Compound	Method	Mass per unit volume [g cm⁻³]
amorphous Ga49Se51	an ML model of a learned potential	4.43